Values estimated by a neural network (not calculations).

Compound; Symmetry; Functional; Debye temperature [K]
Sr2Zn4Ga3Sn; P-4m2; ML-DFT-r2SCAN; 276